Machine-learning estimates, not calculations

With ML-predicted r²SCAN+rVV10, we obtain for CuInSe2(110)/BaPbO3(001) a work of separation W_sep of 1.25 J/m². Calculations on NiSi2(111)/Ta2GaC(0001) with ML-predicted r²SCAN+rVV10 yield a work of separation W_sep of 3.95 J/m². Calculations on Tb(10-10)/LaMg3(100) with ML-predicted r²SCAN+rVV10 yield a work of separation W_sep of 1.92 J/m². With ML-predicted r²SCAN+rVV10, we obtain for Ca(110)/KErTe2(10-14) (remark: this method failed a lab check: work of separation) a work of separation W_sep of 0.94 J/m². Calculations on MgAl2O4(110)/Cu3VSe4(110) with ML-predicted r²SCAN+rVV10 yield a work of separation W_sep of 1 J/m². Calculations on Pm-3m TiIr3(100) on I4/mcm Mo2B(101) with ML-predicted r²SCAN+rVV10 yield a work of separation W_sep of 6.01 J/m². With ML-predicted r²SCAN+rVV10, we obtain for Ni3Si(111)/Ti6O(0001) a work of separation W_sep of 5.27 J/m². With ML-predicted r²SCAN+rVV10, we obtain for PdCoO2(0001)/LiTl(110) a work of separation W_sep of 3.51 J/m². With ML-predicted r²SCAN+rVV10, we obtain for Ba2ZnBi2(010)/hexagonal CdSe(11-20) a work of separation W_sep of 0.82 J/m². Calculations on YbPd(110)/NbAs(001) with ML-predicted r²SCAN+rVV10 yield a work of separation W_sep of 2.83 J/m². With ML-predicted r²SCAN+rVV10, we obtain for Cu2HgSiS4(010)/RbN3(100) a work of separation W_sep of 0.38 J/m². With ML-predicted r²SCAN+rVV10, we obtain for Tl(10-10)/Cu(100) a work of separation W_sep of 1.76 J/m². Calculations on I4/mmm TiAl3(101) on C2/m TaSb2(10-1) with ML-predicted r²SCAN+rVV10 yield a work of separation W_sep of 2.26 J/m². Calculations on Ni3S2(01-12)/In(110) with ML-predicted r²SCAN+rVV10 yield a work of separation W_sep of 2.11 J/m². Calculations on Ho(10-10)/V3Sn(100) with ML-predicted r²SCAN+rVV10 yield a work of separation W_sep of 3.15 J/m². With ML-predicted r²SCAN+rVV10, we obtain for Cu3Au(100)/CsAu(100) (remark: this method failed a lab check: work of separation) a work of separation W_sep of 1.5 J/m². Calculations on LiO(0001)/Rb2Te(111) with ML-predicted r²SCAN+rVV10 yield a work of separation W_sep of 0.97 J/m². With ML-predicted r²SCAN+rVV10, we obtain for P-3m1 PtTe2(0001) on Fm-3m Al(100) a work of separation W_sep of 0.77 J/m². Calculations on Ti2C(100)/TaRu(101) with ML-predicted r²SCAN+rVV10 yield a work of separation W_sep of 4.02 J/m². Calculations on Pm-3m YAg(100) on I4/mcm Fe2B(211) with ML-predicted r²SCAN+rVV10 yield a work of separation W_sep of 3.88 J/m². Calculations on GaAs(111)B/KPrTe2(0001) with ML-predicted r²SCAN+rVV10 yield a work of separation W_sep of 0.55 J/m². With ML-predicted r²SCAN+rVV10, we obtain for Si(111)/CaSb2O6(10-11) a work of separation W_sep of 2.44 J/m². With ML-predicted r²SCAN+rVV10, we obtain for NbIr(100)/LaRu2(100) a work of separation W_sep of 4 J/m². Calculations on Cr(111)/LaRu2(111) with ML-predicted r²SCAN+rVV10 yield a work of separation W_sep of 3.47 J/m². Calculations on Fm-3m MgS(100) on Fm-3m CrN(100) with ML-predicted r²SCAN+rVV10 yield a work of separation W_sep of 0.58 J/m². With ML-predicted r²SCAN+rVV10, we obtain for Cu2SiSe3(010)/MoO3(100) a work of separation W_sep of 0.66 J/m². With ML-predicted r²SCAN+rVV10, we obtain for Ca2PI(0001)/ZrS2(0001) a work of separation W_sep of 0.14 J/m². Calculations on TiAl(110)/Ga2Te5(101) with ML-predicted r²SCAN+rVV10 (remark: this method failed a lab check: work of separation) yield a work of separation W_sep of 1.8 J/m². Calculations on MgF2(101) covered by La(001) with ML-predicted r²SCAN+rVV10 (remark: this method failed a lab check: a work of adhesion's change between two substrates) yield a work of separation W_sep of 0.71 J/m². With ML-predicted r²SCAN+rVV10, we obtain for P63/mmc AgCoO2(10-10) on F-43m AlAs(110) a work of separation W_sep of 1.27 J/m². Calculations on Fm-3m NdTe(100) on I-4 ZnIn2Te4(100) with ML-predicted r²SCAN+rVV10 (remark: this method failed a lab check: work of separation) yield a work of separation W_sep of 0.63 J/m². With ML-predicted r²SCAN+rVV10, we obtain for Ag2BaGeS4(001)/CdTe(100) a work of separation W_sep of 0.68 J/m².